Rough figures, taken from calculations and perturbed at random

compound	symmetry	case	method	remark	result
beta-silicon nitride	-	substitutional C on the Si site	approximate HSE06	C_Si(-4) can rearrange into a lower defect; some electrons of C_Si(-4) may be the host's own; C_Si(-4) may not be converged	charge-state transition level (−4/−2) referenced to the VBM 5.42 eV
α-quartz germanium dioxide	P3<sub>1</sub>21, #152	substitutional Al on the Ge site	approximate HSE06	-	acceptor ionization energy (−1/0) 1.65 eV
alpha-Al2O3	R-3c	La on Al's site next to a vacancy of Al	approximate HSE06	La_Al–v_Al(0) can rearrange into a lower defect; the host may rearrange around La_Al–v_Al(0); La_Al–v_Al can rearrange into a lower defect	acceptor ionization energy (−1/0) 2.14 eV
4H-silicon carbide	-	substitutional Ti on the Si site neighboring substitutional F on the C site	approximate HSE06	-	acceptor ionization energy (−1/0) 2.86 eV
zinc-blende Si<sub>0.5</sub>Ge<sub>0.5</sub>	F-43m, #216	Si vacancy, an ordered alloy	approximate HSE06	-	charge-state transition level (−3/−2) referenced to the VBM 0.71 eV
beta-gallium oxide	C2/m, #12	substitutional Mg on the Ga site neighboring substitutional C on the O site	approximate HSE06	-	charge-state transition level (−2/−1) referenced to the VBM 3.63 eV
CaF2	Fm-3m	Na on Ca's site next to Na on Ca's site	approximate HSE06	-	charge-state transition level (−2/−1) referenced to the VBM 2.48 eV
GaAs (gallium arsenide)	-	substitutional O on the As site neighboring substitutional Be on the Ga site	approximate HSE06	the host may rearrange around Be_Ga–O_As(-2)	charge-state transition level (−2/0) referenced to the VBM 0.91 eV
zircon-type ZrSiO<sub>4</sub>	-	substitutional N on the O site neighboring substitutional Al on the Si site	approximate HSE06	-	charge-state transition level (−2/−1) referenced to the VBM 3.2 eV
MgO	Fm-3m	B on Mg's site next to interstitial H	approximate HSE06	at or just beyond a band edge in HSE06	charge-state transition level (−2/0) referenced to the VBM 6.73 eV
GaSb (gallium antimonide)	-	Sb vacancy neighboring substitutional Be on the Ga site	approximate HSE06	the host may rearrange around Be_Ga–v_Sb(-2)	charge-state transition level (−2/0) referenced to the VBM 0.22 eV
ordered Hf<sub>0.5</sub>Zr<sub>0.5</sub>O<sub>2</sub>	Pc, #7	O vacancy neighboring substitutional Al on the Hf site, an ordered alloy	approximate HSE06	-	charge-state transition level (0/+1) referenced to the VBM 4.22 eV
ferroelectric orthorhombic hafnium oxide	-	native O interstitial neighboring substitutional F on the O site	approximate HSE06	F_O–O_i(-1) has rearranged away from the named sites; the host may rearrange around F_O–O_i(-3)	charge-state transition level (−3/−1) referenced to the VBM 5.76 eV
HfSiO<sub>4</sub> (hafnium silicate)	I4<sub>1</sub>/amd, #141	O vacancy neighboring a Hf vacancy	approximate HSE06	-	charge-state transition level (−2/0) referenced to the VBM 1.26 eV
2H-molybdenum disulfide	P6<sub>3</sub>/mmc, #194	substitutional N on the S site neighboring substitutional N on the S site	approximate HSE06	N_S–N_S(-2) has its parts in two layers	charge-state transition level (−2/0) referenced to the VBM 0.83 eV
bixbyite indium oxide	-	substitutional W on the In site neighboring substitutional C on the O site	approximate HSE06	C_O–W_In(+7) has rearranged away from the named sites; the host may rearrange around C_O–W_In(+7); C_O–W_In(+7) may not be converged; C_O–W_In(+6) has rearranged away from the named sites; the host may rearrange around C_O–W_In(+6); C_O–W_In(+6) may not be converged; a level of C_O–W_In may be missing	charge-state transition level (+6/+7) referenced to the VBM 0.82 eV